The ML-estimated forbidden gap of Y0.82Hf0.18O1.925 is 4.81 electron volts at ambient temperature.